Machine-learning estimates, not calculations

Within estimated r2SCAN+rVV10, a film of PdCu3(110) [Pm-3m] on In(110) [I4/mmm] is found to have a work of separation W_sep of 2.7 J/m².